According to ML-DFT (r2SCAN), Hf2ZrC2N (P4/nmm) has a spectral reflectance R(λ) at 633 nm of 26.9 %. At the ML-DFT (r2SCAN) level, Ga₂Hf₂NiPdRh₂ (P-4m2, #115) shows a spectral reflectance R(λ) at 633 nm of 40.4 %. According to ML-DFT (r2SCAN), LaZr5Cu4Ge3P3 (P63/mcm) has a spectral reflectance R(λ) at 633 nm of 47.8 %. According to ML-DFT (r2SCAN), CuSc₂Zn (P4/mmm, #123) has a spectral reflectance R(λ) at 633 nm of 45.9 %. According to ML-DFT (r2SCAN), Ni₄Ta (Imma, #74) has a spectral reflectance R(λ) at 633 nm of 60.4 %. At the ML-DFT (r2SCAN) level, Ba₂Pt₃Si₅ (C2/c, #15) shows a spectral reflectance R(λ) at 633 nm of 50.3 %. According to ML-DFT (r2SCAN), Ca₂Pd₄Sb₃Zn (P-4m2, #115) has a spectral reflectance R(λ) at 633 nm of 58.8 %. According to ML-DFT (r2SCAN), B₁₀Co₂₁Pr₅ (Pm, #6) has a spectral reflectance R(λ) at 633 nm of 56.2 %. According to ML-DFT (r2SCAN), Zn3In22Ga2 (I4/mmm) has a spectral reflectance R(λ) at 633 nm of 91.0 %. At the ML-DFT (r2SCAN) level, Al₂C₃GeTa₃Zr₃ (P4/mmm, #123) shows a spectral reflectance R(λ) at 633 nm of 52.2 %. According to ML-DFT (r2SCAN), Au₂SrZn (R-3m, #166) has a spectral reflectance R(λ) at 633 nm of 67.2 %. According to ML-DFT (r2SCAN), Ag₂Rh₃Sc (P6₃/mmc, #194) has a spectral reflectance R(λ) at 633 nm of 63.0 %. According to ML-DFT (r2SCAN), AlBaSi (P6₃/mmc, #194) has a spectral reflectance R(λ) at 633 nm of 35.5 %. At the ML-DFT (r2SCAN) level, CaTi4Ag2 (P42/mnm) shows a spectral reflectance R(λ) at 633 nm of 58.9 %. At the ML-DFT (r2SCAN) level, CdCu₂Nd₂ (P4/mbm, #127) shows a spectral reflectance R(λ) at 633 nm of 54.5 %. At the ML-r2SCAN+rVV10 level, SeScAu2Sb2 (P-3m1) shows a spectral reflectance R(λ) at 633 nm of 57.2 %. According to ML-DFT (r2SCAN), Al₃B₄Tb₂ (Cmce, #64) has a spectral reflectance R(λ) at 633 nm of 53.1 %. At the ML-DFT (r2SCAN) level, O₆Sb₄Sr (P4/mmm, #123) shows a spectral reflectance R(λ) at 633 nm of 19.3 %. According to ML-DFT (r2SCAN), Ge₆Mo₆PtSb₂Ti₁₂ (P4/mmm, #123) has a spectral reflectance R(λ) at 633 nm of 55.7 %. At the ML-DFT (r2SCAN) level, Sc5Au2Ag (I4/mmm) shows a spectral reflectance R(λ) at 633 nm of 52.0 %. At the ML-DFT (r2SCAN) level, La₂Rh₃Si₅ (C2/c, #15) shows a spectral reflectance R(λ) at 633 nm of 46.5 %. According to ML-DFT (r2SCAN), Pd5Au7 (I-4m2) has a spectral reflectance R(λ) at 633 nm of 61.1 %. According to ML-DFT (r2SCAN), BaRhGe (P213) has a spectral reflectance R(λ) at 633 nm of 49.1 %. At the ML-DFT (r2SCAN) level, Ga₅La₂Sc₃ (Ibam, #72) shows a spectral reflectance R(λ) at 633 nm of 52.5 %.